Machine-learning estimates, not calculations

At the surrogate HSE06 level, the Ba-O pair (BaAl–ON) in wurtzite aluminium nitride (P6₃mc, No. 186) shows an E_bind for (Ba_{Al}-O_{N}) (q = -1) from Ba_{Al} (q = -1) + O_{N} (q = 0) (energy cost of separating the pair) of 1.51 eV.
According to ML-predicted HSE06, the C-N pair (C_{O}–Nᵢ) in rutile tin(IV) oxide has an E_bind for neutral defects (energy cost of separating the pair) of 3.02 eV.
At the ML-HSE06 level, the Ni-Zn pair (NiSi–ZnSi) in c-elemental silicon shows an E_bind for (Ni_{Si}-Zn_{Si}) (q = -2) from Ni_{Si} (q = 0) + Zn_{Si} (q = -2) (energy cost of separating the pair) of 0.83 eV.
According to surrogate HSE06, the Mn-Ni pair (Mn_{B}–Niᵢ) in hexagonal boron nitride has an E_bind for Fermi level in the middle of the gap (energy cost of separating the pair) of 2.02 eV.
According to estimated HSE06, the Sc-Y pair (ScCa–YCa) in CaF₂ (calcium difluoride) (Fm3̄m, No. 225) has an E_bind for (Sc_{Ca}-Y_{Ca}) (q = 0) from Sc_{Ca} (q = -1) + Y_{Ca} (q = +1) (energy cost of separating the pair) of 0.91 eV.
At the ML-predicted HSE06 level, the Ga-O pair (Ga_{Ge}–Oᵢ) in diamond-cubic germanium shows an E_bind for Fermi level at the valence band maximum (energy cost of separating the pair) of 0.12 eV.
At the ML-HSE06 level, the B-Cl pair (BGa–ClN) in wurtzite gallium mononitride (P6₃mc, No. 186) shows an E_bind for (B_{Ga}-Cl_{N}) (q = 0) from B_{Ga} (q = 0) + Cl_{N} (q = 0) (energy cost of separating the pair) of 1.26 eV.
At the ML-predicted HSE06 level, the Ca-W pair (CaGa–WGa) in InGaZnO₄ (indium gallium zinc oxide) (P2/m, No. 10) (an ordered alloy) shows an E_bind for (Ca_{Ga}-W_{Ga}) (q = +2) from Ca_{Ga} (q = -1) + W_{Ga} (q = +3) (energy cost of separating the pair) of 1.23 eV.